Within ML-r2SCAN+rVV10 with HSE06 band edges, Pt3Sn(111) bonded to orthorhombic perovskite-structured NaTaO3(001) is found to have an electron barrier of 0.65 eV. Rh(111) on InTaO4(−111) (wolframite structure) was studied in ML-r2SCAN+rVV10 with HSE06 band edges, where its electron barrier equals 2.34 eV. Within ML-r2SCAN+rVV10 with HSE06 band edges, Re(0001) bonded to scheelite-structured PbWO4(001) is found to have an electron barrier of 1.53 eV. TiN(001) bonded to monoclinic tungsten trioxide-structured WO3(−101) was studied in ML-r2SCAN+rVV10 with HSE06 band edges, where its electron barrier equals -0.07 eV. Within ML-r2SCAN+rVV10 with HSE06 band edges, Mo(110) bonded to rutile-structured ZnF2(110) is found to have an electron barrier of 1.56 eV. Co(0001) bonded to scheelite-structured CaWO4(112) was studied in ML-r2SCAN+rVV10 with HSE06 band edges, where its electron barrier equals 1.38 eV. Within ML-r2SCAN+rVV10 with HSE06 band edges, Pd(111) on Y2Si2O7(110) (thortveitite structure) is found to have an electron barrier of 3.15 eV. W(110) bonded to monoclinic tungsten trioxide-structured WO3(−101) was studied in ML-r2SCAN+rVV10 with HSE06 band edges, where its electron barrier equals -0.09 eV. Within ML-r2SCAN+rVV10 with HSE06 band edges, Tl(0001) bonded to Sr-terminated orthorhombic perovskite-structured SrZrO3(101) is found to have an electron barrier of 2.11 eV. Au(001) bonded to rutile-structured ZnF2(100) was studied in ML-r2SCAN+rVV10 with HSE06 band edges, where its electron barrier equals 1.15 eV. Within ML-r2SCAN+rVV10 with HSE06 band edges, Pd(001) bonded to rock salt-structured MgO(001) is found to have an electron barrier of 3.97 eV. Ga(010) bonded to HfO2(111) (baddeleyite type) was studied in ML-r2SCAN+rVV10 with HSE06 band edges, where its electron barrier equals 1.72 eV. Within ML-r2SCAN+rVV10 with HSE06 band edges, NiAl(110) bonded to wolframite-structured MgWO4(010) is found to have an electron barrier of 0.63 eV. Al(001) on BeO(10−10) (wurtzite structure) was studied in ML-r2SCAN+rVV10 with HSE06 band edges, where its electron barrier equals 4.64 eV. Within ML-r2SCAN+rVV10 with HSE06 band edges, Ru(0001) bonded to Ga2O3(11−20) (corundum type) is found to have an electron barrier of 1.08 eV. Within ML-r2SCAN+rVV10 with HSE06 band edges, Cu(111) bonded to fluorite-structured CeO2(110) is found to have an electron barrier of 0.94 eV.